Estimated by a model fitted to DFT

* cubic In2O3, Cl dopant on an O site complexed with a N dopant on an O site: surrogate HSE06 hybrid DFT (remark: shallow levels aren't counted) (+3/+2) CTL above the VBM 1.01 eV
* monoclinic HfO2 [P21/c], Al on Hf's site next to interstitial Cu: ML-predicted HSE06 hybrid DFT (remark: shallow levels aren't counted) (0/-2) CTL above the VBM 5.15 eV
* fluorite CaF2, N dopant on a F site complexed with the C interstitial: surrogate HSE06 hybrid DFT (remark: shallow levels aren't counted) (+3/+2) CTL above the VBM 2.65 eV
* diamond-cubic Ge, substitutional P atom complexed with the C interstitial: estimated HSE06 hybrid DFT (remark: shallow levels aren't counted) (+1/0) CTL above the VBM 0.35 eV